Estimates, from a fitted model

# ML-estimated volume per atom V₀ [Å^3]; ML-estimated polycrystalline bulk modulus [GPa]; ML-estimated total thermal conductivity [W/(m K)]
H22C32S4Br2N6Cl (P-1) 11.93 11.1 2.59
Al4BrCu9 13.79 104 44.3
O4RbVZn 17.11 35.4 1.77
CuMo4O8 (Cm) 11.21 183 4.32
GdGe2Pt2 18.33 140 13.7
Ca16N19Nb5 16.04 97 4.55
MgH7C3ClO7 10.77 21.2 2.14
Cl8SeSn 29.5 9.4 0.85
BF10I3Na4O6 14.80 23.2 0.71
PH2 13.60 6.3 5.2
Pd5Sn2 16.21 151 30.9
LaPtSn2 24.4 91 17.1
NbSnO2 15.16 123 27.4
Ga4O7Sn (Pc) 14.03 75 3.44
BiGaO4Pb 16.14 52 1.53
Ba2BrNd2O6Yb (P21/m) 18.50 86 2.05
Cr2Nd2O9 14.49 95 3.20
H4N2OPd3S2 12.71 37.6 3.71
CF3Se 16.36 9.4 1.67
H2LiN3O9 10.42 20.6 1.74
LiRb2TaSe4 31.9 14.9 0.76
As4Ca2Co7 (Pmn21) 14.81 110 4.22
CrO7Te2 12.35 101 5.9
H3NO5Ti 10.16 26.4 1.63